Machine-learning estimates for possibly hypothetical materials.

Bi2SnSbTe4 (P2/m) by ML-r²SCAN+rVV10 -> intensity reflection coefficient at 450 nm 77.2 %